ML-r²SCAN predicts that the (001) surface of sodium thallium ruthenium oxide NaTlRuO4 (Imma) has an ionization energy of 4.63 eV.

ML-r2SCAN+rVV10 predicts that the (001) surface of Cs2Ge2Se5 (C2/c) has an ionization energy of 5.01 eV.